Task: estimate the ML-RPBE result for the CaAgAu(30-1) surface (space group C2/m).
Answer: Cl adsorption energy (RPBE) -1.96 eV

Q: What does ML-HSE06 give for the Mg3Ho4O9(10-11) surface (space group R32) (from the bulk band edges) (remark: 4f levels left out)?
A: The ionisation energy is 6.56 eV.

Q: What does ML-r²SCAN with HSE06 band edges give for interstitial N in C14H11IN2S (space group P-1) (remark: further charges may be stable)?
A: The transition level ε(+/0) measured from the VBM is 0.65 eV.

Task: estimate the ML-r²SCAN result for CaAl2P2 (space group P63/mmc).
Answer: effective mass of electrons 0.40 mₑ

Task: estimate the ML-r²SCAN result for a-Si0.79Y0.21O1.9 (remark: a learned potential made the glass).
Answer: static k value 6.15

Task: estimate the ML-r²SCAN+rVV10 result for the O-terminated PtCoO2(0001) (delafossite structure)–Mo(110) interface (remark: this method failed a lab check).
Answer: interfacial work of separation 4.52 J m-2

Task: estimate the ML-HSE06 result for chromium trisulfide (CrS3) (space group C2).
Answer: predicted electronic band gap 1.60 eV

Task: estimate the ML-r²SCAN result for the Mg2AgGe(111) surface (space group P4/mmm).
Answer: surface energy 0.62 J m-2

Q: What does ML-r²SCAN+rVV10 give for monolayer ZrS3 supported on Pd(111)?
A: The energy per unit area to separate the interface into unrelaxed slabs is 1.81 J m-2.

Q: What does ML-r²SCAN give for Ca2PdAg3Bi4 (space group P-4m2)?
A: The ΔEf is -0.34 eV/atom.

Task: estimate the ML-r²SCAN with HSE06 band edges result for an erbium-on-bismuth substitution in Bi6HgO7(PO4)2 (space group C2) (remark: further charges may be stable; 4f levels left out).
Answer: transition level ε(+/0) measured from the VBM 0.66 eV

Q: What does ML-HSE06 give for CaYAlPtO6 (space group Pc)?
A: The ε∞ is 4.66.

Q: What does ML-HSE06 give for BeCd3Al4Sb4Te4 (space group Pm)?
A: The predicted electronic band gap is 1.92 eV.

Q: What does ML-r²SCAN+U give for NiPbF4 (space group Pbcn)?
A: The bulk modulus K is 71 GPa.

Task: estimate the ML-r²SCAN on a learned potential's paths result for V_{Ga} migration in LaMg2Ga9 (space group R-3m) (path: the easiest).
Answer: activation barrier for hopping 0.30 eV

Task: estimate the ML-r²SCAN result for the MgBa2(AsO4)2(10-2) surface (space group C2/c).
Answer: surface energy 0.65 J m-2